* Ag₂HgSiSe₄ (I4̄2m), at 300 K: ML-r2SCAN+rVV10 frequency ω at which the normalized cumulative κL reaches 90% 121 1/cm
* Sr₃AlAs₃ (Pnma), at 300 K: ML-DFT-r2SCAN frequency ω at which the normalized cumulative κL reaches 90% 108 1/cm
* HfPdSiO₆ (P3̄1c), at 300 K: ML-DFT-r2SCAN frequency ω at which the normalized cumulative κL reaches 90% 208 1/cm
* Y₂CoGeO₆ (P2₁/c), at 300 K: ML-r2SCAN+U frequency ω at which the normalized cumulative κL reaches 90% 201 1/cm
* AgMg(PbO₃)₂ (P1̄), at 300 K: ML-DFT-r2SCAN frequency ω at which the normalized cumulative κL reaches 90% 145 1/cm
* CaZr₄O₉ (P4/n), at 300 K: ML-DFT-r2SCAN frequency ω at which the normalized cumulative κL reaches 90% 320 1/cm
* InSCl (P6₃mc), at 300 K: ML-r2SCAN+rVV10 frequency ω at which the normalized cumulative κL reaches 90% 109 1/cm
* SrSnTeO6 (P-31c), at 300 K: ML-DFT-r2SCAN frequency ω at which the normalized cumulative κL reaches 90% 172 1/cm
* Mg₂ZnSeS₂ (Cmc2₁), at 300 K: ML-DFT-r2SCAN frequency ω at which the normalized cumulative κL reaches 90% 120 1/cm
* NaCaVO₄ (Cmcm), at 300 K: ML-DFT-r2SCAN frequency ω at which the normalized cumulative κL reaches 90% 294 1/cm
* Ti₂Ge₂O₇ (C2/m), at 300 K: ML-DFT-r2SCAN frequency ω at which the normalized cumulative κL reaches 90% 257 1/cm
* Mg4AsF5 (P4/mmm), at 300 K: ML-DFT-r2SCAN frequency ω at which the normalized cumulative κL reaches 90% 249 1/cm
* AcYWO₆ (C2/c), at 300 K: ML-DFT-r2SCAN frequency ω at which the normalized cumulative κL reaches 90% 171 1/cm
* Sr₃Al₂TeO₉ (P3̄m1), at 300 K: ML-DFT-r2SCAN frequency ω at which the normalized cumulative κL reaches 90% 325 1/cm
* CsRb₇Cu₈Se₁₆ (C2), at 300 K: ML-DFT-r2SCAN frequency ω at which the normalized cumulative κL reaches 90% 51 1/cm
* AlSnO(BrO₃) (Pnma), at 300 K: ML-DFT-r2SCAN frequency ω at which the normalized cumulative κL reaches 90% 270 1/cm